At the ML-r2SCAN with HSE06 band edges level, O vacancy in SrMg4O5 (space group C2/m) (in the growth that favours it most) (remark: further charges may be stable) shows a formation energy with the Fermi level at midgap of 0.27 eV.

At the ML-r2SCAN with HSE06 band edges level, Tb incorporated on the Sr sublattice (Tb_Sr) in tetragonal Sr2MgWO6 (space group I4/m, no. 87) (in the growth that favours it most) (remark: further charges may be stable) shows a formation energy with the Fermi level at midgap of -0.47 eV.

At the ML model of the study of a defect (r2SCAN, against HSE06's band edges) level, interstitial Li in Ca4GeN4 (space group P21/c) (remark: further charges may be stable) shows a ΔHf of the defect at EF = E_VBM + Eg/2 in its most favorable growth limit of 0.40 eV.

According to an ML model of the study of a defect (r2SCAN+rVV10, against HSE06's band edges, with one trapped carrier's self-interaction removed), Sn on Bi's site in Bi2MgS4 (space group C2/m) (remark: further charges may be stable) has a ΔHf of the defect at EF = E_VBM + Eg/2 in its most favorable growth limit of 0.44 eV.

At the ML-r2SCAN with HSE06 band edges level, Cl incorporated on the O sublattice (Cl_O) in monoclinic UO2(SeO3) (space group C2/c, no. 15) (in the growth that favours it most) (remark: further charges may be stable) shows a formation energy with the Fermi level at midgap of 1.28 eV.

According to ML-r2SCAN with HSE06 band edges, Mg incorporated on the Cu sublattice (Mg_Cu) in orthorhombic CuAlSeS (space group I212121, no. 24) (in the growth that favours it most) (remark: further charges may be stable) has a formation energy with the Fermi level at midgap of 0.77 eV.

At the ML-r2SCAN with HSE06 band edges level, Ga incorporated on the Sn sublattice (Ga_Sn) in tetragonal Ba3Sn2 (space group P43212, no. 96) (in the growth that favours it most) (remark: further charges may be stable) shows a formation energy with the Fermi level at midgap of 0.68 eV.

According to ML-r2SCAN with HSE06 band edges, Ti on Nb's site in Sr2NbN3 (space group C2/c) (in the growth that favours it most) (remark: further charges may be stable) has a formation energy with the Fermi level at midgap of 0.07 eV.